Estimated by a model fitted to DFT

## polar orthorhombic HfO2, nearest-neighbour configuration of substitutional Se on the O site and W occupying one Hf site
ML-predicted HSE06 results
remark: shallow levels aren't counted
transition level for +4/+2 relative to the VBM: 1.26 eV